Estimates for ideal, clean interfaces

{"formula": "Ni₃C (01-12)/LuRh₂ (111) junction", "xc": "ML-predicted r²SCAN+rVV10", "ideal work of separation (W_sep) [J/m^2]": 4.41}
{"formula": "WTe₂ (001)/ZrTe₂ (0001) junction", "xc": "ML-predicted r²SCAN+rVV10", "ideal work of separation (W_sep) [J/m^2]": 0.3}